compound & symmetry & theory & remark & result \\
\hline
SnMg₃Se₄ & P4̄3m & ML-r2SCAN+rVV10 & - & hole mass 0.79 m_e \\
amorphous Ta₀.₉₁Li₀.₀₉O₂.₃₂ & - & ML-r2SCAN+rVV10 & a learned potential made the glass & density 7.35 g/cm³ \\